Machine-learning estimates, not calculations

At the estimated r²SCAN+rVV10 level, NiS (11-20) with a HoAs (100) overlayer shows a work of separation of 1.43 J/m².
According to estimated r²SCAN+rVV10, RbCaF3 (100) with a Te2SO7 (010) overlayer has a work of separation of 0.15 J/m².